Estimates for ideal, clean interfaces

| formula | theory | remark | work of separation [J/m²] |
|---|---|---|---|
| MgCu2-type NdPt2(110)/CsCl-type YbPd(110) | ML-predicted r2SCAN+rVV10 | - | 2.64 |
| Fm-3m DyH2(111) on Pm-3m TmIn3(100) | ML-predicted r2SCAN+rVV10 | - | 1.52 |
| double perovskite Ca3WO6(10-1)/cubic Cu3TaSe4(110) | ML-predicted r2SCAN+rVV10 | - | 1.24 |
| cubic MgAu(110)/cubic ZrC(100) | ML-predicted r2SCAN+rVV10 | - | 1.62 |
| P-3m1 PdTe2(0001) on Pbam Ru5Si3(010) | ML-predicted r2SCAN+rVV10 | - | 1.86 |
| trigonal BaSb2O6(10-11)/wolframite-type InNbO4(110) | ML-predicted r2SCAN+rVV10 | - | 1.49 |
| orthorhombic Nb2C(100)/marcasite-type OsSb2(010) | ML-predicted r2SCAN+rVV10 | this method failed a lab check: work of separation | 2.41 |
| P63mc Ru7B3(0001) on Pm-3m VTc(111) | ML-predicted r2SCAN+rVV10 | - | 5.32 |
| F-43m ErAuSn(110) on Pnma Sb2Se3(100) | ML-predicted r2SCAN+rVV10 | - | 1.37 |
| I-42m V3S(110) on Fm-3m Li3Sb(110) | ML-predicted r2SCAN+rVV10 | this method failed a lab check: work of separation | 1.32 |
| Pm-3m Ni3Ge(111) on F-43m YNiSb(110) | ML-predicted r2SCAN+rVV10 | this method failed a lab check: work of separation | 2.68 |
| P6/mmm VB2(10-12) on R3m NiS(11-20) | ML-predicted r2SCAN+rVV10 | - | 3.28 |